Rough figures, taken from calculations and perturbed at random

diamond, N on the C sublattice next to a single C vacancy by approximate HSE06 -> fixed-charge binding energy (q = -1) 4.53 eV
rutile TiO2 in P42/mnm, single O vacancy and a single Nb atom replacing Ti side by side by approximate HSE06 (remark: sensitive to the host's soft mode) -> neutral-state association energy -0.36 eV
hafnon (HfSiO4), nearest-neighbour configuration of a single O vacancy and the Si vacancy by approximate HSE06 (remark: the host may rearrange around v_O–v_Si(-4); v_O–v_Si(-4) may not be converged; v_O–v_Si can rearrange into a lower defect; v_Si(-4) may not be converged; v_Si can rearrange into a lower defect) -> fixed-charge binding energy for v_O(0) + v_Si(-4) → v_O–v_Si(-4) -0.64 eV
monoclinic Ga2O3, Li replacing a Ga atom paired with the O vacancy by approximate HSE06 -> energy released by the reaction Li_Ga(-1) + v_O(+2) → Li_Ga–v_O(+1) 1.61 eV
h-BN in P63/mmc, O on N's site next to Si on B's site by approximate HSE06 -> defect-pair binding energy for O_N(+1) + Si_B(+1) → O_N–Si_B(+2) -0.58 eV
alpha-GaN, manganese replacing a gallium atom beside aluminum replacing a gallium atom by approximate HSE06 -> neutral-state association energy -0.49 eV
monoclinic HfO2, Nb on the Hf sublattice immediately neighbouring F substituting for O by approximate HSE06 -> neutral complex dissociation energy 1.92 eV
α-Al2O3, Mg on Al's site next to Zr on Al's site by approximate HSE06 -> binding energy evaluated at mid-gap 0.22 eV
ZB InP, nearest-neighbour configuration of a single Se atom replacing P and substitutional Cd on the In site by approximate HSE06 -> neutral binding energy 1.47 eV
orthorhombic Si2N2O, complex of substitutional fluorine on the oxygen sublattice and phosphorus at a silicon site by approximate HSE06 (remark: the host may rearrange around F_O(0)) -> energy lowering upon pairing, F_O(0) + P_Si(+1) → F_O–P_Si(+1) 1.11 eV
germanium, C replacing a Ge atom paired with a V_Ge vacancy by approximate HSE06 -> fixed-charge binding energy for C_Ge(0) + v_Ge(-1) → C_Ge–v_Ge(-1) 0.05 eV
alpha-SnO, In_Sn-Na_Sn pair by approximate HSE06 -> binding energy (positive if they attract) (Fermi level at the valence band's top) 0.05 eV
hexagonal La2O3, silicon at a lanthanum site beside substitutional nitrogen on the oxygen sublattice by approximate HSE06 (remark: N_O–Si_La(+6) may not be converged; the host may rearrange around N_O(+5); N_O(+5) may not be converged) -> binding energy (positive if they attract) (N_O(+5) + Si_La(+1) → N_O–Si_La(+6)) 0.64 eV
HfZrO4 in Pc, Al atom occupying a Zr site paired with Sc on the Hf site, an ordered alloy by approximate HSE06 (remark: the host may rearrange around Al_Zr–Sc_Hf(0); Al_Zr–Sc_Hf can rearrange into a lower defect) -> binding energy (positive if they attract) (Al_Zr(0) + Sc_Hf(0) → Al_Zr–Sc_Hf(0)) 1.07 eV
rhombohedral LaAlO3, Mg-on-Al substitution and the Mg-on-Al substitution side by side by approximate HSE06 (remark: the host may rearrange around Mg_Al–Mg_Al(0)) -> charge-neutral pair binding energy 0.26 eV
zinc-blende GaAs, substitutional Ga on the As sublattice paired with O on the As site by approximate HSE06 -> pair binding energy (Ga_As(-1) + O_As(+1) → Ga_As–O_As(0)) 0.86 eV
rutile GeO2, germanium vacancy beside substitutional arsenic on the germanium sublattice by approximate HSE06 (remark: the host may rearrange around As_Ge–v_Ge(0); As_Ge–v_Ge can rearrange into a lower defect; the host may rearrange around v_Ge(-1); v_Ge can rearrange into a lower defect) -> binding energy of the 0 complex 1 eV
silicon, empty Si lattice site paired with a single C atom replacing Si at nearest-neighbour distance by approximate HSE06 -> binding energy (positive if they attract) (C_Si(0) + v_Si(0) → C_Si–v_Si(0)) 0.28 eV
bixbyite In2O3 in Ia-3, Hf on In's site next to W on In's site by approximate HSE06 -> energy gain upon Hf_In(+1) + W_In(+3) + e⁻ → Hf_In–W_In(+3) -0.64 eV
4H-SiC, F_C-V_Si complex by approximate HSE06 (remark: v_Si can rearrange into a lower defect) -> binding energy evaluated at mid-gap 4.14 eV
β-Si3N4, O on N's site next to interstitial O by approximate HSE06 -> complex binding energy, O_N(+1) + O_i(-1) → O_N–O_i(0) 2.2 eV
α-quartz SiO2, C_Si-Mg_Si pair by approximate HSE06 (remark: C_Si–Mg_Si(+2) can rearrange into a lower defect; the host may rearrange around C_Si–Mg_Si(+2); C_Si–Mg_Si can rearrange into a lower defect; the host may rearrange around Mg_Si(+1); a lower state of Mg_Si(+1) may be missing) -> binding energy (Fermi level at the valence band's top) 1.57 eV
zinc-blende SiGe, V_Ge vacancy paired with a missing Ge atom, an ordered alloy by approximate HSE06 (remark: v_Ge–v_Ge(0) can rearrange into a lower defect; v_Ge(0) can rearrange into a lower defect) -> binding energy (attraction positive) for v_Ge(0) + v_Ge(0) → v_Ge–v_Ge(0) 1.76 eV
monoclinic ZrO2 in P21/c, 1NN complex of Hf substituting for Zr with La on the Zr sublattice by approximate HSE06 (remark: the host may rearrange around La_Zr(+2)) -> binding energy of the complex formed via Hf_Zr(0) + La_Zr(+2) → Hf_Zr–La_Zr(+2) -0.57 eV